Surrogate-model predictions

formula, functional, work of separation [J/m²]
I4/mmm Th2N2Te(103) on Fm-3m PbSe(110), ML-estimated r2SCAN+rVV10, 0.74
Fm-3m Cu(100) on Pnma Ir2Si(100), ML-estimated r2SCAN+rVV10, 3.67
Fm-3m VN(100) on Cmcm YGe3(001), ML-estimated r2SCAN+rVV10, 1.45
orthorhombic K₂PtS₂(011)/trigonal Ac₂O₃(011̄1) stack, ML-estimated r2SCAN+rVV10, 0.65